## amorphous Si75Cu13H7O5 at 2.529 g/cm³
ML-r²SCAN+rVV10 results
remark: a learned potential made the glass
Young modulus: 121 GPa

## amorphous Al/Ga-doped TiO$_{2}$ (18 cation % Al and 6 cation % Ga)
ML-r²SCAN+rVV10 results
remark: a learned potential made the glass
Young modulus: 129 GPa